Machine-learning estimates (not simulated directly):

Within ML-DFT (r2SCAN), Ac2Pd5Au (R-3m) is found to have a rigidity modulus of 34.8 GPa.